Machine-learning estimates, not calculations

When the In_Ga-Sn_Ga complex in zinc-blende GaAs is calculated with ML-HSE06, the energy lowering upon pairing, In_Ga(0) + Sn_Ga(+1) → In_Ga–Sn_Ga(+1) is -0.02 eV.

When a single As atom replacing Hf with substitutional Y on the Hf site as its nearest neighbour in monoclinic HfO2 is calculated with surrogate HSE06, the binding energy when E_F lies at the host's own trapped hole's level is 0.39 eV.

We ran ML-predicted HSE06 on the Ga-on-In substitution with the Se-on-P substitution as its nearest neighbour in zinc-blende InP and found that its complex binding energy with E_F at the valence band's top is -0.01 eV.

We ran estimated HSE06 on a nearest-neighbor pair of an extra, interstitial Be atom and substitutional Ga on the O sublattice in bixbyite In2O3 and found that its defect-pair binding energy for Ga_O(+3) + Be_i(+2) → Ga_O–Be_i(+5) is -1.47 eV.

We ran ML-estimated HSE06 on a nearest-neighbor pair of a nickel atom at an interstitial site and a lutetium atom occupying a zinc site in cubic ZnSe and found that its binding energy, neutral complex from neutral partners is 0.14 eV.

When substitutional Na on the Ge site as a nearest neighbour of P at a site normally held by Ge in α-quartz GeO2 in P3121 is calculated with surrogate HSE06, the binding energy with the Fermi level at the host's own trapped hole's level is 0.05 eV.

When the W_Ga substitutional defect with a single Sr atom replacing Ga as its nearest neighbour in hexagonal GaN is calculated with estimated HSE06, the binding energy (Fermi level at the conduction band's bottom) is 0.4 eV.

We ran ML-HSE06 on a nearest-neighbor pair of a vacant O site and Ta at an Al site in theta-Al2O3 and found that its binding energy associated with Ta_Al(-2) + v_O(0) → Ta_Al–v_O(-2) is 2 eV.

When As on O's site next to Sc on Hf's site in Hf0.5Zr0.5O2 in hafnia's polar orthorhombic form, with Hf and Zr in alternate (001) planes is calculated with surrogate HSE06, the binding energy associated with As_O(+7) + Sc_Hf(-1) → As_O–Sc_Hf(+6) is 2.01 eV.

When P on the Si site beside La replacing a C atom in 4H-SiC in P63mc is calculated with ML-estimated HSE06, the binding energy (positive if they attract) (between neutral defects) is 2.78 eV.

When the C_Ga substitutional defect paired with Ca substituting for Ga at nearest-neighbour distance in β-Ga2O3 is calculated with ML-HSE06, the binding energy in the neutral charge state is 4.43 eV.

We ran ML-HSE06 on a Be_i interstitial beside Ti substituting for Mo in bulk 2H-MoS2 and found that its energy released by the reaction Ti_Mo(-2) + Be_i(+2) → Ti_Mo–Be_i(0) is 2.08 eV.

We ran ML-predicted HSE06 on the B_Al-Nb_Al complex in wurtzite AlN and found that its fixed-charge binding energy (q = +2) is 0.29 eV.

When interstitial Cu next to interstitial Ni in silicon is calculated with surrogate HSE06, the binding energy in the neutral charge state is 0.18 eV.

When a single Zr vacancy next to Li on the Zr sublattice in monoclinic ZrO2 is calculated with ML-estimated HSE06, the fixed-charge binding energy (q = -1) is 1.31 eV.

When an empty Zn lattice site next to Hf occupying one Zn site in B4 ZnO is calculated with ML-estimated HSE06, the binding energy of the pair in charge state +1 is 1.54 eV.

When an interstitial Co atom directly beside Al at a site normally held by Ge in diamond-cubic Ge in Fd-3m is calculated with surrogate HSE06, the neutral-state association energy is 1.24 eV.

When Se on the O sublattice as a nearest neighbour of the Fe-on-Si substitution in hafnon (HfSiO4) is calculated with ML-estimated HSE06, the binding energy associated with Fe_Si(-1) + Se_O(0) → Fe_Si–Se_O(-1) is 0.67 eV.

We ran ML-predicted HSE06 on the Ge_Ti substitutional defect next to Nb at a site normally held by Ti in anatase TiO2 and found that its Fermi-level-dependent binding energy at the conduction band's bottom is 0.02 eV.

We ran ML-predicted HSE06 on the nearest-neighbour configuration of a single P atom replacing S and the S_i defect in bulk 2H-WS2 and found that its binding energy, neutral complex from neutral partners is 0.69 eV.